ML-r2SCAN meta-GGA gives Br solute in Ni at 600 K a grain-boundary segregation free energy ΔG_seg of -1.27 eV.
ML-r2SCAN meta-GGA gives Nb in Mo at 800 K a grain-boundary segregation free energy ΔG_seg of -0.11 eV.
ML-r2SCAN meta-GGA predicts that Mg solute in Cu at 850 K has a grain-boundary segregation free energy ΔG_seg of -0.44 eV.
ML-r2SCAN meta-GGA predicts that Cl in Au at 500 K has a grain-boundary segregation free energy ΔG_seg of -0.55 eV.
ML-r2SCAN meta-GGA predicts that Cr solute in Pt at 550 K has a grain-boundary segregation free energy ΔG_seg of 0.07 eV.
ML-r2SCAN meta-GGA predicts that C in Ni at 750 K has a grain-boundary segregation free energy ΔG_seg of -0.80 eV.
ML-r2SCAN meta-GGA predicts that Pd in Al at 550 K has a grain-boundary segregation free energy ΔG_seg of -0.38 eV.
ML-r2SCAN meta-GGA predicts that I in Pt at 650 K has a grain-boundary segregation free energy ΔG_seg of -1.01 eV.
ML-r2SCAN meta-GGA predicts that Hf solute in Cu at 400 K has a grain-boundary segregation free energy ΔG_seg of -0.88 eV.
ML-r2SCAN meta-GGA predicts that Pd in Co at 600 K has a grain-boundary segregation free energy ΔG_seg of -0.31 eV.
ML-r2SCAN meta-GGA gives Ca solute in Cu at 850 K a grain-boundary segregation free energy ΔG_seg of -1.33 eV.
ML-r2SCAN meta-GGA predicts that Pb solute in Au at 850 K has a grain-boundary segregation free energy ΔG_seg of -0.44 eV.
ML-r2SCAN meta-GGA predicts that Mo in Pd at 550 K has a grain-boundary segregation free energy ΔG_seg of -0.18 eV.
ML-r2SCAN meta-GGA gives Mg in Pt at 850 K a grain-boundary segregation free energy ΔG_seg of 0.05 eV.
ML-r2SCAN meta-GGA gives Pd solute in Ti at 850 K a grain-boundary segregation free energy ΔG_seg of -0.32 eV.
ML-r2SCAN meta-GGA predicts that Zr solute in Au at 850 K has a grain-boundary segregation free energy ΔG_seg of -0.18 eV.